Surrogate-model predictions

Formula	System	Theory	Remark	Result
gallium(III) phosphide	complex formed by a missing Ga atom and a F interstitial (v_Ga–F_i)	surrogate HSE06	shallow levels aren't counted	transition level above valence band (0/-1) 0.71 eV
aluminum nitride	complex formed by a missing N atom and a C interstitial (v_N–C_i)	ML-HSE06	-	binding energy (positive if they attract) (between neutral defects) 3.65 eV